1. Sr₃Bi₂MgO₉ (112̄0) surface (P6₃/mmc): ML-r2SCAN+rVV10 ionization potential (IP) 6.40 eV
2. SrB₂Se₄ (1 1 1) surface (Cccm): ML-r2SCAN+rVV10 ionization potential (IP) 5.57 eV
3. Cu₃Hf₂Nb₂O₁₂ (1 0 0) surface (C2/c): ML-r2SCAN+U ionization potential (IP) 6.59 eV
4. Rb₂NbSe₃ (1 1 1̄) surface (C2/m): ML-r2SCAN+rVV10 ionization potential (IP) 3.37 eV
5. Cu₃Ge(OH)S₃·H₂O (0 0 1) surface (P1̄): ML-r2SCAN+rVV10 ionization potential (IP) 4.77 eV
6. MgSiP₂ (1 0 3) surface (I4̄2d): ML-r2SCAN+rVV10 ionization potential (IP) 5.43 eV
7. KSnAsS₅ (0 0 1) surface (Pbam): ML-r2SCAN+rVV10 ionization potential (IP) 5.62 eV
8. K₃Ag₃Sb₂ (0001) surface (R3̄m): ML-DFT (r2SCAN) ionization potential (IP) 2.99 eV
9. MgMnSe2 (P4/mmm), (102) surface: ML-r2SCAN+D4 ionization potential (IP) 4.92 eV
10. Cd16ZnBe7O24 (Pm), (010) surface: ML-DFT (r2SCAN) ionization potential (IP) 5.67 eV
11. Rb₅In₃B₂Se₁₀ (0 0 1) surface (Pccn): ML-r2SCAN+rVV10 ionization potential (IP) 4.55 eV
12. BSbH₄ (1 0 0) surface (Pmma): ML-r2SCAN+rVV10 ionization potential (IP) 5.63 eV
13. Na₃Mg₂FeO₆ (4 0 1̄) surface (C2/m): ML-r2SCAN+U ionization potential (IP) 4.65 eV
14. C₁₂H₈N₄O (0 1 0) surface (Fdd2): ML-DFT (r2SCAN) ionization potential (IP) 5.79 eV
15. SrMg₅O₆ (1 0 1̄) surface (C2/m): ML-r2SCAN+U+rVV10 ionization potential (IP) 4.64 eV
16. CsSr₄YAs₄ (1 0 0) surface (P2₁/c): ML-DFT (r2SCAN) ionization potential (IP) 2.66 eV
17. GeTa₂O₆ (1 0 0) surface (C2/c): ML-DFT (r2SCAN) ionization potential (IP) 6.13 eV
18. GdICl₂ (1 0 1̄) surface (P2₁/m): ML-DFT (r2SCAN) ionization potential (IP) 7.11 eV
19. Ca2Fe2TaN5 (P21/c), (010) surface: ML-DFT (r2SCAN) ionization potential (IP) 3.66 eV
20. Mg₃(VO₄)₂ (1 0 1) surface (P2₁/c): ML-DFT (r2SCAN) ionization potential (IP) 7.61 eV
21. Gd₂YIn₉O₁₈ (0 1 0) surface (Pm): ML-DFT (r2SCAN) ionization potential (IP) 5.92 eV
22. Na₂CdGeSe₄ (0 1 0) surface (Pc): ML-DFT (r2SCAN) ionization potential (IP) 5.63 eV
23. SrI2-type CaCl₂ (6 1 0) surface: ML-DFT (r2SCAN) ionization potential (IP) 7.59 eV
24. In4SeS3Cl4 (P1), (01-1) surface: ML-r2SCAN+rVV10 ionization potential (IP) 7.06 eV